{"formula": "Ru2NiSb", "sg": "I4/mmm", "case": "(114) facet", "xc": "ML-DFT-r2SCAN", "work function φ [eV]": 4.6}
{"formula": "In3WO6", "sg": "C2221", "case": "(150) facet", "xc": "ML-DFT-r2SCAN", "work function φ [eV]": 4.4}
{"formula": "AsTeS3", "sg": "P21/c", "case": "(011) facet", "xc": "ML-r²SCAN+rVV10", "work function φ [eV]": 5.2}
{"formula": "Pa2Fe2C3", "sg": "R-3m", "case": "(0001) surface", "xc": "ML-DFT-r2SCAN", "work function φ [eV]": 3.5}
{"formula": "Mn9Zn10Co5Sn12", "sg": "P-3m1", "case": "(0001) facet", "xc": "ML-DFT-r2SCAN", "work function φ [eV]": 4.4}
{"formula": "Ta8CuSnRh8", "sg": "C2/m", "case": "(100) facet", "xc": "ML-DFT-r2SCAN", "work function φ [eV]": 4.5}
{"formula": "LaPtCuSn2", "sg": "P21/m", "case": "(001) surface", "xc": "ML-DFT-r2SCAN", "work function φ [eV]": 4.2}
{"formula": "Pt4IrHf4", "sg": "P21/c", "case": "(001) facet", "xc": "ML-DFT-r2SCAN", "work function φ [eV]": 4.3}
{"formula": "Hf2Ta2CN3", "sg": "R-3m", "case": "(01-15) surface", "xc": "ML-DFT-r2SCAN", "work function φ [eV]": 3.4}
{"formula": "Re3Pd2", "sg": "I4/mmm", "case": "(105) facet", "xc": "ML-r²SCAN+rVV10", "work function φ [eV]": 5.1}
{"formula": "TaZn2In", "sg": "P4/mmm", "case": "(112) surface", "xc": "ML-DFT-r2SCAN", "work function φ [eV]": 4.4}
{"formula": "Sc2NiAgC", "sg": "P4/mmm", "case": "(102) facet", "xc": "ML-DFT-r2SCAN", "work function φ [eV]": 3.4}
{"formula": "Pt7As17", "sg": "C2/m", "case": "(10-1) surface", "xc": "ML-DFT-r2SCAN", "work function φ [eV]": 5.1}
{"formula": "Sc3MnPd2", "sg": "P4/mmm", "case": "(111) facet", "xc": "ML-DFT-r2SCAN", "work function φ [eV]": 3.5}
{"formula": "Ho4CSe3", "sg": "Cmmm", "case": "(120) facet", "xc": "ML-DFT-r2SCAN", "work function φ [eV]": 2.7}
{"formula": "NbCoCu2", "sg": "I4/mmm", "case": "(105) facet", "xc": "ML-DFT-r2SCAN", "work function φ [eV]": 4.4}
{"formula": "LiAuIn4", "sg": "I4/mcm", "case": "(001) facet", "xc": "ML-DFT-r2SCAN", "work function φ [eV]": 3.7}
{"formula": "Mg2ZrSi2", "sg": "P-3m1", "case": "(01-13) facet", "xc": "ML-r²SCAN+rVV10", "work function φ [eV]": 4.0}
{"formula": "CaPd4As2", "sg": "P42/mnm", "case": "(100) facet", "xc": "ML-DFT-r2SCAN", "work function φ [eV]": 3.2}
{"formula": "Ti2SbSi2", "sg": "C2/m", "case": "(112) facet", "xc": "ML-DFT-r2SCAN", "work function φ [eV]": 4.4}
{"formula": "AgIn", "sg": "R-3m", "case": "(10-11) surface", "xc": "ML-DFT-r2SCAN", "work function φ [eV]": 4.1}
{"formula": "TiVW6", "sg": "Pm-3", "case": "(201) surface", "xc": "ML-DFT-r2SCAN", "work function φ [eV]": 4.3}
{"formula": "Sc6Ni5Pd", "sg": "Cmmm", "case": "(041) surface", "xc": "ML-DFT-r2SCAN", "work function φ [eV]": 3.3}
{"formula": "ZnHg2", "sg": "I4/mmm", "case": "(105) facet", "xc": "ML-DFT-PBEsol", "work function φ [eV]": 4.2}